Y4Sn5Si2 (P2/m) by ML-r²SCAN → reflectance (λ = 650 nm) 60 %
Au5Al4 (P-1, no. 2) by ML-r²SCAN → interband part of Im ε(ω) at a photon energy of 0.5 eV 71
Y6PtCu5 (Cmmm, no. 65) by ML-r²SCAN → 44 component of the elastic stiffness tensor in Voigt notation 36 GPa
Ca2TaMg9 (R-3m, no. 166) by ML-r²SCAN → interband part of Im ε(ω) at a photon energy of 1 eV 43
Mg3MnS4 (P-1, no. 2) by ML-r²SCAN → speed of sound (longitudinal) 6.9 km s⁻¹
Be15Al4O21 (I41/a, no. 88) by ML-r²SCAN → atomization energy per atom with SOC 6.2 eV per atom
BaGeTe3 (P21/c) by ML-r²SCAN+rVV10 → predicted lowest direct bandgap including spin-orbit interaction 0.7 eV
CuMn(SeO4)2 (C2/m, no. 12) by ML-r²SCAN+U → separation of the two highest valence bands in the VBM spin channel 0.34 eV